crystal & space group & method & d ln M/d ln V \\
\hline
monoclinic Be2CoNb2O8 & C2/c & ML-r2SCAN+U & 0.0 \\
ZnNiO(SeO3)2 & P21/c & ML-r2SCAN+U & 0.0 \\
Ni2RhPt & I-4m2 & ML-r2SCAN & 1.0 \\
orthorhombic SrCo2In5 & Immm & ML-r2SCAN & 1.7 \\
TlVOF3 & C2/m & ML-r2SCAN+U & 0.1 \\
tetragonal Cr4Al2C & P-4m2 & ML-r2SCAN & 2.0 \\
tetragonal Ca3FeSbO7 & I4mm & ML-r2SCAN+U & 0.1 \\
SrCaMn8Ni2O16 & P-1 & ML-r2SCAN+U & 0.2 \\
triclinic NaV3Fe4Mo2O17 & P-1 & ML-r2SCAN+U & 0.1 \\
hexagonal NiCoGe & P63/mmc & ML-r2SCAN & 1.6 \\